ML-r2SCAN predicts that HfPtZn (C2/c, monoclinic) has a volume of 16.8 Å³ per atom.
ML-r2SCAN predicts that RbBC2O6 (I-42d, tetragonal) has a volume of 13.4 Å³ per atom.